Properties predicted by machine learning for real and hypothetical materials (not first-principles results):

According to ML-r²SCAN, a neutral O vacancy (VO) in hexagonal Ti4SnON2 (space group P-6m2) (under oxygen-rich conditions) has an energy of formation of 4.62 eV.
According to ML-r²SCAN, a neutral Ag vacancy (VAg) in tetragonal AgGaS2 (space group I-42d) (under silver-rich conditions) has an energy of formation of 1.03 eV.
According to ML-r²SCAN+rVV10, a neutral S vacancy (VS) in hexagonal NiNb4S8 (space group P6_3/mmc) (under sulfur-rich conditions) has an energy of formation of 3.22 eV.
According to ML-r²SCAN, a neutral Rh vacancy (VRh) in tetragonal BaRh8 (space group I4/mmm) (under rhodium-rich conditions) has an energy of formation of 0.63 eV.
At the ML-r²SCAN+rVV10 level, a neutral Te vacancy (VTe) in tetragonal Al2SnTe (space group I-42d) (under tellurium-rich conditions) shows an energy of formation of 3.79 eV.
According to ML-r²SCAN+rVV10, a neutral La vacancy in LaPdP2 (space group P4/nmm) (La-rich) has an energy of formation of 5.52 eV.
According to ML-r²SCAN+U, a neutral O vacancy in SrBi4O8 (space group C2) (O-rich) has an energy of formation of 1.14 eV.
According to ML-r²SCAN+rVV10, a neutral Te vacancy in ZnCd4Te5 (space group I-4m2) (Te-rich) has an energy of formation of 2.67 eV.
According to ML-r²SCAN+rVV10, a neutral S vacancy (VS) in rhombohedral Sr4SnSe2S3 (space group R32) (under sulfur-rich conditions) has an energy of formation of 4.60 eV.
At the ML-r²SCAN+rVV10 level, a neutral N vacancy in C7H11ClCuN2O (space group P-1) (N-rich) shows an energy of formation of 1.69 eV.
At the ML-r²SCAN level, a neutral N vacancy (VN) in cubic Mg4P6N12Se (space group I-43m) (under nitrogen-rich conditions) shows an energy of formation of 4.22 eV.
At the ML-r²SCAN level, a neutral O vacancy (VO) in rhombohedral Ni2ScAsO6 (space group R3) (under oxygen-rich conditions) shows an energy of formation of 4.06 eV.
According to ML-r²SCAN, a neutral O vacancy (VO) in tetragonal Ca2WTeO8 (space group I-4) (under oxygen-rich conditions) has an energy of formation of 1.87 eV.
At the ML-r²SCAN level, a neutral Mg vacancy in EuMg5As4 (space group P-3m1) (Mg-rich) shows an energy of formation of 1.06 eV.
At the ML-r²SCAN+rVV10 level, a neutral Hg vacancy in Hg4Te3S (space group P-43m) (Hg-rich) shows an energy of formation of 1.19 eV.
According to ML-r²SCAN, a neutral Hg vacancy in Mg2HgGeSe4 (space group I-42m) (Hg-rich) has an energy of formation of 0.70 eV.
At the ML-r²SCAN level, a neutral Zn vacancy (VZn) in orthorhombic MgZn4Se5 (space group Cmc2_1) (under zinc-rich conditions) shows an energy of formation of 4.00 eV.
At the ML-r²SCAN level, a neutral Th vacancy (VTh) in tetragonal ThPtSi (space group I4_1md) (under thorium-rich conditions) shows an energy of formation of 4.63 eV.
At the ML-r²SCAN level, a neutral S vacancy (VS) in monoclinic Li2MgIn2S5 (space group Cm) (under sulfur-rich conditions) shows an energy of formation of 2.06 eV.
According to ML-r²SCAN+U, a neutral O vacancy in RaV13O18 (space group P1) (O-rich) has an energy of formation of 5.58 eV.
According to ML-r²SCAN, a neutral Se vacancy (VSe) in monoclinic Sc6Te8P9Se12 (space group P2/m) (under selenium-rich conditions) has an energy of formation of 1.26 eV.
According to ML-r²SCAN, a neutral Al vacancy (VAl) in trigonal Al6F5 (space group P3_112) (under aluminum-rich conditions) has an energy of formation of 0.61 eV.
At the ML-r²SCAN level, a neutral O vacancy (VO) in monoclinic In2Ga2Hf5O16 (space group C2/m) (under oxygen-rich conditions) shows an energy of formation of 4.41 eV.
At the ML-r²SCAN level, a neutral Ge vacancy (VGe) in hexagonal IrZn2Ge (space group P6_3/mmc) (under germanium-rich conditions) shows an energy of formation of 1.26 eV.
According to ML-r²SCAN+rVV10, a neutral Te vacancy (VTe) in orthorhombic Ac2CuSbTe5 (space group Pnma) (under tellurium-rich conditions) has an energy of formation of 1.80 eV.
At the ML-r²SCAN level, a neutral La vacancy (VLa) in tetragonal La2TiRu5B2 (space group P4/mbm) (under lanthanum-rich conditions) shows an energy of formation of 2.89 eV.
At the ML-r²SCAN+rVV10 level, a neutral Nb vacancy (VNb) in monoclinic Tl2Nb4O11 (space group C2/m) (under niobium-rich conditions) shows an energy of formation of 12.41 eV.
According to ML-r²SCAN, a neutral La vacancy (VLa) in tetragonal LaY3In8NiRh3 (space group P4/mmm) (under lanthanum-rich conditions) has an energy of formation of 2.56 eV.
At the ML-r²SCAN level, a neutral Si vacancy in CaSiN (space group P-3m1) (Si-rich) shows an energy of formation of 1.14 eV.
At the ML-r²SCAN level, a neutral Ge vacancy (VGe) in hexagonal Sr2Ge (space group P-62m) (under germanium-rich conditions) shows an energy of formation of 2.59 eV.
According to ML-r²SCAN, a neutral Ca vacancy (VCa) in monoclinic CaGe(PO4)2 (space group C2/m) (under calcium-rich conditions) has an energy of formation of 11.93 eV.
According to ML-r²SCAN, a neutral Zr vacancy in Zr3Y4C6 (space group R-3m) (Zr-rich) has an energy of formation of 6.49 eV.